- Ca6 Ho7 O16 (I4̄3d, no. 220): ML-r2SCAN meta-GGA direction-averaged coefficient of linear thermal expansion (CLTE) at 300 K 11 10⁻⁶/K
- Al1 C1 Hf2 Ti1 (P4/mmm, no. 123): ML-r2SCAN, quasi-harmonic to first order mean linear thermal expansion coefficient at 300 K from r2SCAN 6 10⁻⁶/K